Surrogate-model predictions

* I4/mmm In(001) on Pm-3m LaPb3(100): ML-predicted r2SCAN+rVV10 work of separation per unit area 1.3 J m⁻²
* PtAl(110) (P213)/Ca3AsN(100) (Pnma) interface: ML-predicted r2SCAN+rVV10 (remark: this method failed a lab check: work of separation) work of separation per unit area 2.3 J m⁻²
* Ag(111) (Fm-3m)/MgCl2(0001) (P-3m1) interface: ML-predicted r2SCAN+rVV10 (remark: this method failed a lab check: work of separation) work of separation per unit area 0.3 J m⁻²
* Mo(100) (Im-3m)/KLaTe2(10-14) (R-3m) interface: ML-predicted r2SCAN+rVV10 (remark: this method failed a lab check: work of separation) work of separation per unit area 1.5 J m⁻²